Estimated by a model fitted to DFT

Formula & Theory & Remark & Result \\
\hline
Mg$_4$Nb$_2$O$_9$ (0001) covered by zinc telluride (111)B & ML-estimated r2SCAN+rVV10 & - & interface separation energy 0.75 J/m² \\
Pd(001) on W5Si3(101) (W5Si3 structure) & ML-estimated r2SCAN+rVV10 & this method has passed no lab check, and failed one on pairs that react & work of interfacial separation per unit area 4.48 J/m² \\
Nb(110) on HfC(001) (rock salt structure) & ML-estimated r2SCAN+rVV10 & this method has passed no lab check, and failed one on pairs that react & work of interfacial separation per unit area 3.3 J/m² \\
Ba$_3$Nb$_2$O$_8$ (01$\bar{1}$2) covered by silver chloride (100) & ML-estimated r2SCAN+rVV10 & - & interface separation energy 0.66 J/m² \\
palladium (111) covered by tungsten monoboride (001) & ML-estimated r2SCAN+rVV10 & - & interface separation energy 4.4 J/m² \\
RbO (011) covered by hafnium oxide (011) (Pbca) & ML-estimated r2SCAN+rVV10 & - & interface separation energy 1.3 J/m² \\
I-4 Zr3Te(110) on P4/mmm BaNb7O9(001) & ML-estimated r2SCAN+rVV10 & - & interface separation energy 2.54 J/m² \\
InGaP$_2$ (112) [zincblende (110)] covered by ScPd$_3$ (110) & ML-estimated r2SCAN+rVV10 & this method failed a lab check: work of separation & interface separation energy 2.42 J/m² \\
ruthenium monosilicide (100) covered by MgAu (110) & ML-estimated r2SCAN+rVV10 & this method failed a lab check: work of separation & interface separation energy 2.52 J/m² \\
niobium iron antimonide (100) covered by HgIn (11$\bar{2}$0) & ML-estimated r2SCAN+rVV10 & this method failed a lab check: work of separation & interface separation energy 1.85 J/m² \\
P63/m Si3N4(10-10) on P4/nmm CaHCl(001) & ML-estimated r2SCAN+rVV10 & - & interface separation energy 0.44 J/m² \\
Ti(0001) on SrVO3(110) (cubic perovskite structure) & ML-estimated r2SCAN+rVV10 & this method has passed no lab check, and failed one on pairs that react & work of interfacial separation per unit area 3.45 J/m² \\
Pm-3m ScPd3(111) on P-3m1 La2O2S(0001) & ML-estimated r2SCAN+rVV10 & this method failed a lab check: work of separation & interface separation energy 1.34 J/m² \\
PtCoO$_2$ (11$\bar{2}$0) covered by hexagonal cobalt (0001) & ML-estimated r2SCAN+rVV10 & - & interface separation energy 3.08 J/m² \\
platinum (001)/lanthanum phosphate (010) interface & ML-estimated r2SCAN+rVV10 & this method failed a lab check: a work of adhesion's change between two substrates & work of interfacial separation per unit area 0.76 J/m² \\
P213 CoSi(100) on Im-3m Li(100) & ML-estimated r2SCAN+rVV10 & - & interface separation energy 2.11 J/m² \\
Gd$_2$BiO$_2$ (103) covered by molybdenum monocarbide (10$\bar{1}$0) & ML-estimated r2SCAN+rVV10 & - & interface separation energy 1.89 J/m² \\
RbSmSe$_2$ (10$\bar{1}$4) covered by lanthanum oxytelluride (103) & ML-estimated r2SCAN+rVV10 & - & interface separation energy 0.91 J/m² \\
Nb$_2$B$_3$ (010) covered by Ti$_3$B$_4$ (001) & ML-estimated r2SCAN+rVV10 & - & interface separation energy 6.12 J/m² \\
zirconium monotelluride (11$\bar{2}$0) covered by Ru$_7$B$_3$ (0001) & ML-estimated r2SCAN+rVV10 & - & interface separation energy 3.5 J/m² \\
titanium nitride (001)/corundum-type indium oxide (11$\bar{2}$0) interface & ML-estimated r2SCAN+rVV10 & this method failed a lab check: a work of adhesion's change between two substrates & work of interfacial separation per unit area 1.92 J/m² \\
thallium(III) fluoride (101) covered by potassium oxide (111) & ML-estimated r2SCAN+rVV10 & - & interface separation energy 1.81 J/m² \\
silver sulfate (011) covered by sodium bromide (110) & ML-estimated r2SCAN+rVV10 & - & interface separation energy 0.96 J/m² \\
gallium phosphide (110) covered by B$_{13}$C$_2$ (01$\bar{1}$5) & ML-estimated r2SCAN+rVV10 & this method failed a lab check: work of separation & interface separation energy 2.01 J/m² \\